Estimates from a network trained on simulations for known or invented materials (not first-principles results).

compound, space group, case, method, remark, VBM depth below vacuum [eV]
triclinic Cr₂O₂(SeO₃), #2, (001)-oriented surface, ML-DFT-r2SCAN, -, 5.22
triclinic LaCo₂AlO₅(11̄1) surface, #2, -, ML-r2SCAN+U, -, 4.92
monoclinic ordered W₀.₅Mo₀.₅O₃(001) surface, #14, -, ML-DFT-r2SCAN, -, 8.12
La2NiSnO6, P21/c, (001) surface, ML-DFT-PBEsol, -, 4.58
orthorhombic CsNbN₂(102) surface, #61, -, ML-DFT-r2SCAN, -, 2.55
rhombohedral Y₂Te₃(0001) surface, #166, -, ML-r2SCAN+D4, -, 6.24
orthorhombic CsRuAl₂Se₄(100) surface, #46, -, ML-DFT-r2SCAN, -, 3.94
orthorhombic NdGdSc₂O₆(010) surface, #31, -, ML-DFT-r2SCAN, 4f levels left out, 5.68
ZnHg3S4, P-43m, (111) surface, ML-DFT-r2SCAN, -, 5.83
orthorhombic ordered K₀.₇₅Na₀.₂₅SbP₂(001) surface, #63, -, ML-r2SCAN+rVV10, -, 4.03
monoclinic ZrMo₂O₈(001) surface, #15, -, ML-DFT-r2SCAN, -, 8.40
orthorhombic Cu₂V₂S₇(010) surface, #43, -, ML-DFT-r2SCAN, -, 6.01
tetragonal Ca₅BiP₂(001) surface, #140, -, ML-r2SCAN+rVV10, -, 3.74
orthorhombic AgSeO₄(001) surface, #62, -, ML-r2SCAN+U+rVV10, -, 8.16
hexagonal Ca₃Ga₂As₂S₂(0001) surface, #194, -, ML-r2SCAN+rVV10, -, 4.79
monoclinic Ag₆MnZrTiO₄F₈(201) surface, #12, -, ML-r2SCAN+rVV10, -, 5.29